Machine-learning estimates, not calculations

formula & system & functional & binding energy (positive if they attract) (Fermi level at the valence band's top) [eV] \\
\hline
tetragonal SnO & extra, interstitial Be atom beside a C atom occupying an O site & surrogate HSE06 & -0.12 \\